Predictions of a model fitted to DFT (not calculations).

Be2GeSnAs4 (I-4), Li on Be's site, in the growth that favours it most / ML-r2SCAN with HSE06 band edges (remark: further charges may be stable) / ΔH<sub>f</sub> (E<sub>F</sub> = E<sub>VBM</sub> + E<sub>g</sub>/2) 0.44 eV
Ag2InGaS4 (I-4), Mn on Ga's site, in the growth that favours it most / ML-r2SCAN with HSE06 band edges (remark: further charges may be stable) / ΔH<sub>f</sub> (E<sub>F</sub> = E<sub>VBM</sub> + E<sub>g</sub>/2) 0.28 eV
Ca<sub>4</sub>Nb<sub>2</sub>O<sub>9</sub> (calcium niobium oxide) (P2<sub>1</sub>/c), N<sub>O</sub>, at the chemical potential limit most favorable to the defect / ML-r2SCAN with HSE06 band edges (remark: further charges may be stable) / ΔH<sub>f</sub> (E<sub>F</sub> = E<sub>VBM</sub> + E<sub>g</sub>/2) 1.85 eV
Mg3 N4 Ni1 Si1 (I4<sub>1</sub>/a), Mg<sub>Ni</sub>, at the chemical potential limit most favorable to the defect / ML-r2SCAN with HSE06 band edges (remark: further charges may be stable) / ΔH<sub>f</sub> (E<sub>F</sub> = E<sub>VBM</sub> + E<sub>g</sub>/2) 0.61 eV
ordered Mg<sub>0.25</sub>Hg<sub>0.25</sub>Cd<sub>0.5</sub>Se (I-42m), In<sub>Mg</sub>, at the chemical potential limit most favorable to the defect / ML-r2SCAN+rVV10 with HSE06 band edges (remark: further charges may be stable) / ΔH<sub>f</sub> (E<sub>F</sub> = E<sub>VBM</sub> + E<sub>g</sub>/2) -0.33 eV
RbOH·H<sub>2</sub>O (Cmc2<sub>1</sub>), Br<sub>O</sub>, at the chemical potential limit most favorable to the defect / ML-r2SCAN with HSE06 band edges (remark: further charges may be stable) / ΔH<sub>f</sub> (E<sub>F</sub> = E<sub>VBM</sub> + E<sub>g</sub>/2) 1.42 eV
Ag1 P1 Se1 (Pnma), Vac<sub>P</sub>, at the chemical potential limit most favorable to the defect / ML-r2SCAN with HSE06 band edges (remark: further charges may be stable) / ΔH<sub>f</sub> (E<sub>F</sub> = E<sub>VBM</sub> + E<sub>g</sub>/2) 1.05 eV
As1 Ba1 F1 Mg1 (P4/nmm), Ru<sub>Mg</sub>, at the chemical potential limit most favorable to the defect / ML-r2SCAN with HSE06 band edges (remark: further charges may be stable) / ΔH<sub>f</sub> (E<sub>F</sub> = E<sub>VBM</sub> + E<sub>g</sub>/2) 1.60 eV
ZnIn2SnAs4 (I-42m), Ir on Zn's site, in the growth that favours it most / ML-r2SCAN+rVV10 with HSE06 band edges (remark: further charges may be stable) / ΔH<sub>f</sub> (E<sub>F</sub> = E<sub>VBM</sub> + E<sub>g</sub>/2) 2.39 eV
C1 Mg1 O3 (R-3c), Ne<sub>i</sub> / an ML model of the study of a defect (r2SCAN, against HSE06's band edges) (remark: further charges may be stable) / defect formation energy at mid-gap under the most favorable growth conditions 3.89 eV
intermetallic Na<sub>2</sub>LaSnPb (P1), Vac<sub>Pb</sub>, at the chemical potential limit most favorable to the defect / ML-r2SCAN with HSE06 band edges (remark: further charges may be stable) / ΔH<sub>f</sub> (E<sub>F</sub> = E<sub>VBM</sub> + E<sub>g</sub>/2) 0.99 eV
RuMo<sub>3</sub>S<sub>8</sub> (ruthenium molybdenum sulfide) (P-6m2), Vac<sub>Mo</sub>, at the chemical potential limit most favorable to the defect / ML-r2SCAN+rVV10 with HSE06 band edges (remark: further charges may be stable) / ΔH<sub>f</sub> (E<sub>F</sub> = E<sub>VBM</sub> + E<sub>g</sub>/2) 3.95 eV